formula & space group & system & method & remark & result \\
\hline
C$_{14}$H$_{11}$BrClNO & P$\bar{1}$ & - & ML-HSE & - & predicted band gap 3.73 eV \\
MgCd2ZnSe4 & I-4 & Li on Cd's site & ML-r2SCAN+rVV10 with HSE06 band edges & further charges may be stable & transition level above valence band (0/-1) 0.33 eV \\
Cu (111) on a LaScO$_3$ (100) (orthorhombic perovskite structure) substrate & - & - & ML-r2SCAN+rVV10 with HSE06 band edges & - & electron barrier 2.44 eV \\
LaAl$_{0.5}$Sc$_{0.5}$O$_3$–KTaO$_3$ heterointerface on LaGaO$_3$(001) & - & - & an ML model of a dielectric-dependent hybrid + SOC & this method failed a lab check & electron barrier from the first layer into the second -2.76 eV \\
As$_2$OSc$_6$ & P2$_1$/c & - & ML-r²SCAN & - & predicted band gap 0.00 eV \\
crystalline Hf3W on amorphous SiO2 & - & - & ML-r²SCAN & a learned potential made the glass & unrelaxed work of separation 3.38 J/m² \\
ordered Hf$_{7.5}$Zr$_{7.5}$VB$_8$C$_8$ & R3 & - & ML-r²SCAN & - & predicted band gap 0.00 eV \\
Pt$_3$RhTi & C2/m & - & ML-r²SCAN & - & bulk modulus 252 GPa \\